Estimated by a model fitted to DFT

According to surrogate HSE06, O on C's site next to S on C's site in 3C-SiC (F-43m) (remark: shallow levels aren't counted) has an E(2+/1+) - E<sub>VBM</sub> of 2.18 eV.